Calculated results with some random noise added

wurtzite GaN in P63mc, As_N-F_i pair by approximate HSE06 (remark: As_N–F_i can rearrange into a lower defect; the host may rearrange around As_N–F_i(+3); F_i can rearrange into a lower defect) => pair binding energy at total charge +3 2.5 eV
monoclinic HfO2, first-neighbour pair formed by substitutional W on the Hf site and one S atom in place of a host O atom by approximate HSE06 (remark: S_O–W_Hf(+8) may not be converged; the host may rearrange around S_O–W_Hf(+8); the host may rearrange around S_O(+6); S_O(+6) may not be converged; a level of S_O–W_Hf may be missing) => charge-conserving binding energy for S_O(+6) + W_Hf(+2) → S_O–W_Hf(+8) -2.2 eV
4H-SiC, first-neighbour pair formed by F at an interstitial site and the C-on-Si substitution by approximate HSE06 (remark: C_Si–F_i can rearrange into a lower defect) => pair binding energy at total charge -1 0.03 eV
θ-Al2O3 in C2/m, Hf on Al's site next to N on O's site by approximate HSE06 (remark: the host may rearrange around Hf_Al–N_O(+3)) => binding energy at E_F = the valence band's top -1.76 eV
wurtzite AlN in P63mc, single N vacancy adjacent to one S atom in place of a host N atom by approximate HSE06 => association energy for S_N(+1) + v_N(+1) → S_N–v_N(+2) -0.34 eV
monoclinic ZrO2, F on the O sublattice and the Zr vacancy side by side by approximate HSE06 (remark: F_O–v_Zr can rearrange into a lower defect; v_Zr can rearrange into a lower defect) => binding energy for E_F pinned at mid-gap 1.3 eV
α-quartz SiO2, Ga on Si's site next to Mg on Si's site by approximate HSE06 (remark: the host may rearrange around Mg_Si(0)) => binding energy associated with Ga_Si(0) + Mg_Si(0) → Ga_Si–Mg_Si(0) 2.16 eV
HfZrO4 in Pc, F_O-Y_Zr complex, an ordered alloy by approximate HSE06 => defect-pair binding energy for F_O(+1) + Y_Zr(-1) → F_O–Y_Zr(0) 0.07 eV